Every entry in this file is a machine-learned estimate of what the listed functional would return, not a calculated or measured result. Some random noise has been added.

The ML-predicted r2SCAN meta-GGA interfacial segregation energy (energy at the preferred interface site, taking the semiconductor interior as zero) for gallium on the Si sublattice in the interfacial region of alpha-FeSi2/Si(001) (remark: an idealized interface) is -1.3 eV.
Result for an extra tungsten atom between lattice sites at the buried interface of Ni3Ge-covered Ge(110) (remark: an idealized interface), ML-predicted r2SCAN meta-GGA level, interfacial segregation energy (energy at the preferred interface site, taking the semiconductor interior as zero): about -3.1 eV.
The predicted interface segregation energy (lowest-energy interface site minus semiconductor bulk site) for one oxygen atom in an interstitial position at the Cr/Si(111) interface (remark: an idealized interface), using ML-predicted r2SCAN meta-GGA, is -0.3 eV.
Estimated dopant segregation energy (best interface site relative to the semiconductor interior, negative if the interface is preferred) for substitutional bismuth on the Si site at the Si(001) face beneath a layer of ZrGe2 (C49) (remark: an idealized interface) (ML-predicted r2SCAN meta-GGA): -1.2 eV.
At the ML-predicted r2SCAN meta-GGA level, the segregation energy per atom (most stable interface position minus a position inside the semiconductor) for beryllium at a site normally held by Si where Hf meets Si(001) (remark: an idealized interface) is -2.39 eV.
